Machine-learning estimates, not calculations

According to ML-r2SCAN+rVV10, fcc palladium(111) grown on L10 platinum manganese (110) has a separation work of 4.06 J/m².
According to ML-r2SCAN+rVV10, antifluorite diiridium phosphide (100) grown on half-Heusler yttrium platinum antimonide (110) (remark: this method failed a lab check: work of separation) has a separation work of 3.28 J/m².
According to ML-r2SCAN+rVV10, V(110) on SnO2(100) (rutile structure) (remark: this method failed a lab check: a work of adhesion's change between two substrates) has an ideal work of separation (W_sep) of 5.22 J/m².
At the ML-r2SCAN+rVV10 level, fcc gold(111) grown on tetragonal scandium phosphate (100) (remark: this method failed a lab check: work of separation) shows a separation work of 0.48 J/m².
According to ML-r2SCAN+rVV10, cubic scandium monosulfide (100) grown on orthorhombic nickel monosilicide (001) has a separation work of 1.76 J/m².
At the ML-r2SCAN+rVV10 level, tetragonal tungsten disilicide (001) grown on tantalum nitride (10-10) [P-6m2] shows a separation work of 2.09 J/m².
According to ML-r2SCAN+rVV10, B20 PdGa(100) grown on tetragonal dizirconium silicide (001) has a separation work of 3.52 J/m².
According to ML-r2SCAN+rVV10, a film of Al3Sc(111) on rhombohedral MoB2-structured molybdenum diboride (01−12) (remark: this method has passed no lab check, and failed one on pairs that react) has an ideal work of separation (W_sep) of 3.18 J/m².
According to ML-r2SCAN+rVV10, I4/mmm In(101) on P4/mmm Ba2Nb5O9(001) has a separation work of 0.96 J/m².
According to ML-r2SCAN+rVV10, hexagonal yttrium diboride (10-11) grown on wurtz-stannite Cu2MgSiS4(010) (remark: this method failed a lab check: work of separation) has a separation work of 1.42 J/m².
According to ML-r2SCAN+rVV10, Fm-3m Co2FeAl(100) on Cmcm YSi(001) has a separation work of 3.55 J/m².
At the ML-r2SCAN+rVV10 level, trigonal MgBe2N2(10-11) grown on cubic zinc selenide (100) shows a separation work of 0.62 J/m².